Estimates, from a fitted model

Columns: ML-estimated microhardness [HV]; ML-estimated volume per atom V₀ [Å³]
Gd2Ti2Tl9Sb3O16 246 18.1
Ga(FeB)2 891 9.5
VAl2 454 14.7
ZrAl2Ir 1000 16.3
Sb7Te20 79 33
Ti0.62V0.38C (space group Fm-3m, No. 225) 3460 9.9
Fe13N2 680 11.2
Pd2.94Au0.06Pb 231 16.3
VPO 1132 11.6
Zr0.9Ta0.1B2 2143 10.1
K6Ta0.36Nb3.64S22 141 25
Ni0.4Fe0.36Mn0.04Cr0.2 208 11.9
TiP12 518 19.0
CaBr1.95I0.05 50 33
In2CoMoSeS5 341 21
OP 346 16.6
LiS2O3F7 121 13.6
Na0.01Tl1.99SnZn0.88Fe0.12S4 110 25
Nb5Si (space group Cmmm, No. 65) 978 17.2
MnGaCu2 265 13.2
Pd2.78Au0.22Pb (space group Pm-3m) 251 16.5
TaC0.7905Os0.1395 1369 12.0
LiTi3S6 301 18.4
In0.72Fe0.28O2H 550 10.0
HfZrTaTiMnC5 2450 11.2
Co10Cr10Fe40Al40 (space group Fm-3m, No. 225) 545 12.3
Ag1.2Na1.8Sb 155 26
W2C0.03B0.97 2475 12.2
Y0.9947Rh0.0053 (space group Im-3m, No. 229) 41.6 33
Mn2FeCd 359 15.0
Eu1.98Pr0.02C3 569 16.9
ZrCuSi 900 15.6